Machine-learning estimates, not calculations

Q: What does ML-estimated DFT-HSE06 give for the In(Hf)-Si(Hf) associate in polar orthorhombic HfO2 [Pca21] (remark: shallow levels aren't counted)?
A: The charge-state transition level (2-/3-) referenced to the VBM is 5.21 eV.